{"formula": "a-P2O5–In2O3–ZnO (46.4 mol% P2O5, 32.1 mol% In2O3, 21.4 mol% ZnO)", "xc": "ML-r²SCAN+rVV10", "remark": "a learned potential made the glass", "elastic modulus (E) [GPa]": 67}
{"formula": "a-In2O3–ZnO–SnO2–HfO2 (29.9 mol% In2O3, 40.3 mol% ZnO, 18.2 mol% SnO2, 11.7 mol% HfO2)", "xc": "ML-r²SCAN+rVV10", "remark": "a learned potential made the glass", "elastic modulus (E) [GPa]": 111}
{"formula": "Fe69Cu22Y9 metallic glass (at.%)", "xc": "ML-r2SCAN", "remark": "a learned potential made the glass; the modulus is about 15% above a fully relaxed glass's", "elastic modulus (E) [GPa]": 107}
{"formula": "amorphous Ge32Sb12Si17Se39", "xc": "ML-r²SCAN+rVV10", "remark": "a learned potential made the glass", "elastic modulus (E) [GPa]": 33.8}
{"formula": "a-In8Ge5Te78S9 (at.%)", "xc": "ML-r²SCAN+rVV10", "remark": "a learned potential made the glass", "elastic modulus (E) [GPa]": 20.6}
{"formula": "amorphous C35Si30P19Ca16 oxide", "xc": "ML-r²SCAN+rVV10", "remark": "a learned potential made the glass", "elastic modulus (E) [GPa]": 49.8}
{"formula": "amorphous Te67Pb33 oxide", "xc": "ML-r²SCAN+rVV10", "remark": "a learned potential made the glass", "elastic modulus (E) [GPa]": 33.3}
{"formula": "a-Ta37Sb63 (at.%)", "xc": "ML-r²SCAN+rVV10", "remark": "a learned potential made the glass", "elastic modulus (E) [GPa]": 63}
{"formula": "a-Al2O3–B2O3–Na2O–SrO (53.4 mol% Al2O3, 25.2 mol% B2O3, 15.5 mol% Na2O, 5.8 mol% SrO)", "xc": "ML-r²SCAN+rVV10", "remark": "a learned potential made the glass", "elastic modulus (E) [GPa]": 80}
{"formula": "Zr72Si17B11 metallic glass (at.%)", "xc": "ML-r2SCAN", "remark": "a learned potential made the glass; the modulus is about 15% above a fully relaxed glass's", "elastic modulus (E) [GPa]": 105}
{"formula": "amorphous P75Al14B11 oxynitride with 20% N", "xc": "ML-r²SCAN+rVV10", "remark": "a learned potential made the glass", "elastic modulus (E) [GPa]": 75}
{"formula": "a-Ge6Te19Se75 (at.%)", "xc": "ML-r²SCAN+rVV10", "remark": "a learned potential made the glass", "elastic modulus (E) [GPa]": 13.9}
{"formula": "a-La2O3–Al2O3–TeO2–ZrO2 (49.5 mol% La2O3, 33.9 mol% Al2O3, 9.2 mol% TeO2, 7.3 mol% ZrO2)", "xc": "ML-r²SCAN+rVV10", "remark": "a learned potential made the glass", "elastic modulus (E) [GPa]": 87}
{"formula": "a-ZrO2–TiO2–Ta2O5–Lu2O3 (50.6 mol% ZrO2, 31.8 mol% TiO2, 11.2 mol% Ta2O5, 6.5 mol% Lu2O3)", "xc": "ML-r²SCAN+rVV10", "remark": "a learned potential made the glass", "elastic modulus (E) [GPa]": 122}
{"formula": "a-W13Se58S29 (at.%)", "xc": "ML-r²SCAN+rVV10", "remark": "a learned potential made the glass", "elastic modulus (E) [GPa]": 15.8}
{"formula": "a-Ti7C76N7H10 (at.%, 1.848 g/cc)", "xc": "ML-r²SCAN+rVV10", "remark": "a learned potential made the glass", "elastic modulus (E) [GPa]": 151}